# Neural-network predictions for possibly hypothetical materials

Q: What does ML-r²SCAN give for amorphous Mo42Fe39Al19 (remark: a learned potential made the glass)?
A: The ρ is 7.91 g cm⁻³.

Q: What does ML-r²SCAN give for a neutral O vacancy (VO) in orthorhombic Bi6O13 in Fmmm (oxygen-rich environment)?
A: The formation enthalpy is 0.27 eV.

Q: What does ML-HSE06 on a learned potential's paths give for migration of the Ca vacancy in orthorhombic CaSiN2 in Pna2_1 (ion charge: 2, path: the easiest)?
A: The activation energy for migration is 0.90 eV.

Task: estimate the ML-r2SCAN+D3 result for amorphous Te48As25Se18Ge9 (remark: a learned potential made the glass).
Answer: form. energy 0.06 eV/atom

Task: estimate the ML-HSE06 + spin-orbit coupling result for the junction between GaSb0.75As0.25 and AlSb0.75As0.25 (substrate: CdSe0.6875Te0.3125(110)) (remark: this method failed a lab check).
Answer: valence-band offset (GaAs0.25Sb0.75 minus AlAs0.25Sb0.75) 0.45 eV

Task: estimate the ML model of a learned potential result for amorphous Si84La11Ti5 oxynitride with 20% N.
Answer: ρ 2.94 g cm⁻³

Task: estimate the ML-HSE06 result for triclinic Bi3In5Se12 in P-1.
Answer: static dielectric constant κ 41.1

Q: What does ML-HSE06 give for interstitial Zr in La2Zr2O7 in C2/m (remark: further charges may be stable)?
A: The (+/0) charge transition level above the VBM is 5.01 eV.

Q: What does ML-r²SCAN give for Sr2RaTiO5 in Fmmm?
A: The rigidity modulus is 56 GPa.

Task: estimate the ML-r²SCAN result for the (0001) surface plane of trigonal PbHf3N2 in P-3.
Answer: surface energy σ 0.60 J/m2

Q: What does ML-HSE06 + spin-orbit coupling give for GaAs0.875Sb0.125/Al0.4375Ga0.5625As0.625P0.375 on GaP(001) (remark: this method failed a lab check)?
A: The conduction-band offset (Al0.4375Ga0.5625As0.625P0.375 minus GaAs0.875Sb0.125) is -0.06 eV.

Task: estimate the ML-r2SCAN with HSE06 band edges result for an Y vacancy (VY) in orthorhombic Y3SbO6 in Cmc2_1 (in the growth limit that most favours this defect) (remark: further charges may be stable).
Answer: formation energy ΔE_f with the Fermi level at the center of the bandgap 0.92 eV

Q: What does ML-r2SCAN+U give for Rb2MoF6 in P-3m1?
A: The electron band mass is 22.2 m_e.

Q: What does ML-r²SCAN give for orthorhombic WMoRhPt in Pmmm?
A: The compression modulus is 311 GPa.

Task: estimate the ML-r²SCAN result for PrMoN2 in Pnma.
Answer: compression modulus 208 GPa

Q: What does ML-r2SCAN+rVV10 with HSE06 band edges give for a F dopant on a S site (FS) in rhombohedral As2TeS6 in R3 (in the growth limit that most favours this defect) (remark: further charges may be stable)?
A: The formation energy ΔE_f with the Fermi level at the center of the bandgap is 0.71 eV.